Estimates, from a fitted model

Columns: ML-estimated bandgap [electronvolts]; ML-estimated melting temperature T_m [K]; ML-estimated Debye temperature [kelvins]; ML-estimated Youngs modulus [GPa]; ML-estimated bulk modulus [GPa]
YIn₂Si₃AgO₁₁: 4.06 1726 477 150 146
Mg₃Al₃N₅: 4.49 2059 795 246 154
K₃SmAs₂O₃.₂S₄.₈: 2.68 937 223 30.9 24.0
Ce₈Bi₂O₁₅: 2.30 2307 349 138 120
P6₃mc Mg₀.₇Hg₀.₃Se: 2.21 1358 201 41.9 49.3
Cs₂Nd₂O₁₀Zr₃: 4.72 2272 430 165 119
SrAg2SnS4: 1.59 1168 196 41.0 40.4
LuNbS₄: 1.79 1616 258 69 68